NiAl (110)/WO3 (001) (monoclinic tungsten trioxide type) / ML-r2SCAN+rVV10 with HSE06 band edges / ΦBn: 0.07 eV
Pd2Si/diamond (110) Schottky contact / ML-r2SCAN / specific interface energy γi: 4.64 J/m^2
CaSiP2 [P41212, tetragonal], P_i defect, growth conditions giving the lowest defect formation energy / ML-r2SCAN with HSE06 band edges (remark: further charges may be stable) / formation energy for EF in the middle of the band gap: 1.60 eV
amorphous magnesium aluminum tantalum oxide (Al/(Mg+Al+Ta) = 0.41, Ta/(Mg+Al+Ta) = 0.05) / an ML model of a learned potential / mass per unit volume: 3.37 g/cm^3
CdGa4As4S [R3m], (11-20) surface / ML-r2SCAN+rVV10 / ionization potential: 5.35 eV
LiGeSe2 [P21/c], (001) surface / ML-r2SCAN+D4 / surface formation energy: 0.25 J/m^2
Ag(Hf) alloy at 400 K / ML-r2SCAN / ΔG_seg (bulk → GB): -0.13 eV
Tl8Po3TeO8 [Ima2] / ML-r2SCAN (remark: without LO-TO splitting) / maximum zone-center phonon frequency (no LO-TO splitting): 622 1/cm
amorphous Ge39Te32In29 / ML-r2SCAN (remark: a learned potential made the glass) / ε(0): 30.1
a-SiO2/(Th,Ta)Ox/a-HfO2 (Th:Ta = 50:50 in the interlayer) / ML-r2SCAN (remark: a learned potential made the glass; this method failed a lab check; the HfO2 is largely crystalline) / ΔVT: -0.254 V
In4SiSe8 [P-4], (312) surface / ML-r2SCAN+rVV10 / surface formation energy: 0.55 J/m^2
Rh3IrB3 [R-3], neutral B vacancy, B-rich / ML-r2SCAN / formation energy E_f: 1.19 eV
amorphous silicon scandium lithium oxide (Sc/(Si+Sc+Li) = 0.21, Li/(Si+Sc+Li) = 0.14) / ML-r2SCAN+rVV10 (remark: a learned potential made the glass) / density (d): 2.57 g/cm^3
(110)-oriented UTe2Cl2 surface [C2/m, monoclinic] / ML-r2SCAN+rVV10 / surface formation energy: 0.25 J/m^2
YAs/GaN (10-10) Schottky contact / ML-r2SCAN with HSE06 band edges (remark: this method failed a lab check) / ΦBn: 1.06 eV
Sc6HfNb [P4/mmm] / ML-r2SCAN / bare plasma frequency ωpl: 2.30 eV
Ga2O2NCl5 [Cmc21, orthorhombic] / ML-r2SCAN and r2SCAN+rVV10 / ion-clamped dielectric constant: 2.72
ScYb3S6 [P-1] / ML-r2SCAN / hole effective mass mp*: 1.40 m_e
(02-3)-oriented Pd13B2 surface [P-1, triclinic] / ML-RPBE / surface formation energy: 1.16 J/m^2
Mg2SiO4 [Imma, orthorhombic], Mg_i defect, growth conditions giving the lowest defect formation energy / ML-r2SCAN with HSE06 band edges (remark: further charges may be stable) / formation energy for EF in the middle of the band gap: 3.90 eV
(11-21)-oriented Fe(ClO3)3 surface [P63, hexagonal], from the bulk band edges / ML-r2SCAN / ionization potential: 8.57 eV
Zn11Fe2O14 [P2/m, monoclinic] / ML-r2SCAN+U / CBM effective mass: 0.82 m_e
TlHf on amorphous SiO2 / ML-r2SCAN (remark: a learned potential made the glass; this method failed a lab check) / effective workfunction Φ_eff: 3.97 eV
K5(HF2)2F8 [C2/m, monoclinic] / ML-r2SCAN (remark: without LO-TO splitting) / maximum zone-center phonon frequency (no LO-TO splitting): 2051 1/cm
P212121 Ag2SiO3(010) on I4/mmm Sr4As2O(001), fit 2 / ML-r2SCAN+rVV10 (remark: this method failed a lab check) / work of separation: 1.82 J/m^2
Y3Hf3Al11Si7 [C2/m, monoclinic] / ML-r2SCAN / predicted band-gap energy: 0.00 eV
SrV3(BO3)4 [P1, triclinic], Zn_Sr defect, growth conditions giving the lowest defect formation energy / ML-r2SCAN with HSE06 band edges (remark: further charges may be stable) / formation energy for EF in the middle of the band gap: 1.48 eV
Ba3ZnRu2O9 [P63/mmc, hexagonal] / ML-r2SCAN and HSE06 / ion-clamped dielectric constant: 5.17
Ce3Ga4Cl [I4/mcm] / ML-r2SCAN / shear modulus μ: 44.5 GPa
BL Sr3Si2O5(OH)4 (SG #185) / ML-r2SCAN+rVV10 (remark: this method failed a lab check) / work of separation: 0.436 J/m^2
Pb4Fe(SO4)2(OH)6 [Cmc21, orthorhombic] / ML-HSE06 / predicted band-gap energy: 3.60 eV
Ca4La6Ge15Au5 [I4mm, tetragonal] / ML-r2SCAN / formation energy per atom: -0.76 eV per atom